# Estimates from a network trained on simulations

BaGa2As2 in P2/m, interstitial Co; an ML model of the study of a defect (r²SCAN+rVV10, against HSE06's band edges) (remark: further charges may be stable); formation energy of the defect with the Fermi level at mid-gap, under growth conditions that favour it 1.78 eV
ZrS3 monolayer/Ru(11-20); ML-r²SCAN+rVV10 with HSE06 band edges (remark: this method failed a lab check); electron injection barrier 0.15 eV
SrS2(112) (I4/mcm)/LaAlO3(01-12) (R-3c) junction; ML-r²SCAN+rVV10 with HSE06 band edges; VBO (SrS2 − LaAlO3) 2.27 eV
amorphous Se51Ta43Y6 oxynitride with 18% N; an ML model of a learned potential; dens. 5.39 g/cm3
tetragonal Rh4MgLa2As3 in #115; ML-r2SCAN meta-GGA; ħω_p 2.88 eV
orthorhombic PbNa4Cl6 in #63; ML-r2SCAN meta-GGA; G 12.8 GPa
monoclinic Sc2MgK6B2S10 in #7; ML-r²SCAN0; heat of formation -1.56 eV per atom
CdS/In0.25Al0.75As0.6875Sb0.3125, coherently strained to (001)-oriented InP; ML-HSE06 with spin–orbit coupling (remark: this method failed a lab check); CBO (In0.25Al0.75As0.6875Sb0.3125 − CdS) 1.01 eV
amorphous Zn1O0.73N0.18 on In2AsP; ML-r²SCAN with hybrid band edges (remark: a learned potential made the glass; this method failed a lab check); conduction-band offset ΔEc (Zn1O0.73N0.18 relative to In2AsP) 0.43 eV
W2B on AlGaSb2(110); ML-r²SCAN with HSE06 band edges (remark: this method failed a lab check); electron injection barrier 0.27 eV
P63/mmc Cr2AlC(0001) on Fm-3m PbS(111); ML-r²SCAN+rVV10 with HSE06 band edges (remark: this method failed a lab check); electron injection barrier -0.21 eV
largely disordered HfPt/a-Al2O3 interface; ML-r2SCAN meta-GGA (remark: a learned potential made the glass); work of adhesion Wad for rigid separation 3.83 J/m^2
Cu3WO6 in Pa-3; ML-r²SCANh; static εr 18.0
rhombohedral MnFr4Cl6 in #167; ML-r²SCAN+U+rVV10; mh* 14.0 m₀
Zn/O-terminated diamond(100) Schottky junction; ML-r²SCAN with HSE06 band edges (remark: this method failed a lab check); electron injection barrier 3.45 eV
WS2 monolayer/ZrSiSe; ML-r²SCAN+rVV10; work of adhesion W_adh for rigid separation 0.30 J/m^2
Nb(110) coating on LiGaO2(100); ML-r²SCAN+rVV10 with HSE06 band edges; electron injection barrier 0.94 eV
(001)-oriented tetragonal Li6Te2S surface in #139; ML-r2SCAN meta-GGA; ionization energy 4.69 eV
monoclinic AgTe2 in #14; ML-r2SCAN meta-GGA; mh* 0.39 m₀
cubic GdLiK2H6 in #225; ML-r2SCAN meta-GGA; predicted band gap Eg 2.71 eV
rhombohedral Pu3ZnRb2O12 in #166; ML-HSE06 hybrid DFT; predicted band gap Eg 2.42 eV
amorphous Ge0.25Si0.12As0.3Te0.33; ML-r²SCAN+D3 (remark: a learned potential made the glass); predicted gap without tail states 1.13 eV
In0.4375Ga0.5625N/In0.125Al0.375Ga0.5N on GaN(0001); ML-HSE06 with spin–orbit coupling (remark: this method failed a lab check); VBO (In0.4375Ga0.5625N − In0.125Al0.375Ga0.5N) 0.52 eV
CaReOs3Sb4 in P1; ML-r2SCAN meta-GGA; G 46.6 GPa
MgCN2(01-12) (R-3m) with a Pd2Si(0001) (P-62m) overlayer; ML-r²SCAN+rVV10 with HSE06 band edges (remark: this method failed a lab check); electron injection barrier 2.49 eV
monoclinic Al3YN4 in #8, substitutional Ti impurity at the Al site (Ti_{Al}), in the growth regime where the defect forms most readily; ML-r²SCAN with HSE06 band edges (remark: further charges may be stable); formation energy with the Fermi level at midgap -0.32 eV
CaFeO(AuO3) in Pnma; ML-r²SCAN+U; predicted band gap Eg 1.40 eV
monoclinic ZrFe2YbS6 in #12; ML-r²SCAN+rVV10; G 26.2 GPa
tetragonal Ga3Al4AgEu2 in #115, Ga and Al on each other's sites, charge: 0; ML-r2SCAN meta-GGA; formation energy of a close antisite pair 0.05 eV
SiGe3Sb16S32 in P1; ML-r2SCAN meta-GGA; high-frequency dielectric constant ε∞ (r2SCAN) 8.5
monoclinic C2H8N2O7V2Mg2 in #4; ML-HSE06 hybrid DFT; predicted band gap Eg 4.64 eV
rhombohedral Ga2BiLaO6 in #146; ML-r²SCAN+U, with HSE06's ε∞; static εr 42.4